Estimates, from a fitted model

Columns: ML-estimated static relative permittivity; ML-estimated formation enthalpy [eV atom⁻¹]; ML-estimated θ_D [K]; ML-estimated highest optical mode frequency [cm⁻¹]; ML-estimated thermal conductivity [W/m·K]
KGaS2 (potassium thiogallate) 9 -1.26 249 390 2.77
LaCoO1.1968S1.7952 21 -2.01 308 540 2.53
SrHf(GeO3)3 10 -2.60 406 920 2.23
Cs2PdBr4 (cesium tetrabromopalladate(II)) 4.7 -1.44 110 240 0.79
Na1.15Ag0.85MoO4 8 -1.74 274 880 1.28
Mn4Si2S3O7 10 -2.08 426 890 2.69
Sb2Se5 (antimony pentaselenide) 51 -0.17 166 250 0.96
Sr3Cr2As4 17 -0.90 246 290 2.04